Machine-learning estimates, not calculations

Crystal & Functional & Remark & Work of separation [J/m²] \\
\hline
Pt$_{2}$Ge$_{3}$(100) on AgInO$_{2}$(01-12) & ML-estimated r²SCAN+rVV10 & this method failed a lab check: work of separation & 1.46 \\